{"formula": "junction between InxAl1−xSb (x = 0.1875) and InP1−xSbx (x = 0.5625) on In0.25Al0.75Sb(001)", "xc": "ML-HSE06 with spin–orbit coupling", "remark": "this method failed a lab check", "electron barrier from the first layer into the second [eV]": -1.03}
{"formula": "orthorhombic AsMgVO4", "sg": "#63", "case": "(100) slab, from the bulk band edges", "xc": "ML-HSE06 hybrid DFT", "ionization potential [eV]": 5.83}
{"formula": "orthorhombic TiRu6Ga5", "sg": "#65", "case": "(310) slab", "xc": "ML-r2SCAN meta-GGA", "work function [eV]": 4.58}
{"formula": "V(110)/OsO2(110)", "xc": "ML-r²SCAN+rVV10", "remark": "this method failed a lab check", "work of separation [J/m²]": 5.25}